ML estimates:

Compound; Space group; Method; Estimated E_gap [eV]
Cd3Si8P8Pt2Pb3; R3, No. 146; ML-DFT-r2SCAN; 0.38